Neural-network predictions for possibly hypothetical materials (not simulated directly).

According to ML-r²SCAN, La₁₂Mg₆N₁₀Se₆Te₃ (No. 123) has an electron band mass of 0.5 m_0.